Values estimated by a neural network for known or invented materials

- K$_{0.5}$Na$_{0.5}$TaO$_{3}$/Ba$_{0.5}$Pb$_{0.5}$HfO$_{3}$ heterojunction grown on KTa$_{0.25}$Sb$_{0.75}$O$_{3}$(001): an ML model of a dielectric-dependent hybrid with spin–orbit coupling (remark: this method failed a lab check) valence band offset (K$_{0.5}$Na$_{0.5}$TaO$_{3}$ relative to Ba$_{0.5}$Pb$_{0.5}$HfO$_{3}$) -0.81 eV
- amorphous Si$_{27.2}$Zr$_{4.7}$B$_{1.7}$O$_{66.4}$: ML-DFT-r2SCAN (remark: a learned potential made the glass) static relative permittivity 4.85
- STe2 (space group P-3m1), (0001) surface: ML-r2SCAN+D4 γ$_{surf}$ 0.13 J m-2
- monoclinic GeS$_{2}$ (space group C2/c), at 300 K: ML-DFT-r2SCAN lattice thermal conductivity without isotope scattering 3.4 W/mK
- tetragonal HfMnAl$_{3}$SiNi$_{5}$ (space group P4/mmm): ML-DFT-r2SCAN formation energy per atom -0.57 eV atom⁻¹
- tetragonal Bi$_{4}$HfCo (space group P4/mmm): ML-DFT-r2SCAN plasma frequency 4.41 eV
- amorphous La$_{17.3}$Y$_{17.3}$Nb$_{3.8}$O$_{61.5}$: ML-r2SCAN with HSE06's shift (remark: a learned potential made the glass; this method failed a lab check) estimated optical gap E$_{opt}$ from Tauc extrapolation 4.66 eV
- Ta3Ag9Se2S13 (space group P21): ML-r2SCAN+rVV10 m$_{h}$ 1.92 m₀
- tetragonal Hf$_{3}$Pd$_{4}$Sb$_{4}$ (space group I-42m): ML-DFT-r2SCAN (remark: without LO-TO splitting) highest Γ-point phonon frequency 202 cm-1
- rhombohedral NaLiF$_{2}$ (space group R-3m): ML-DFT-r2SCAN formation energy per atom -3.03 eV atom⁻¹
- tetragonal BaTiO$_{3}$(100)/cubic BP(110) interface: ML-r2SCAN+rVV10 with HSE06 band edges valence band offset (BaTiO$_{3}$ relative to BP) -1.76 eV
- orthorhombic Y$_{2}$IrB$_{6}$ (space group Pbam): ML-DFT-r2SCAN bulk modulus B 208 GPa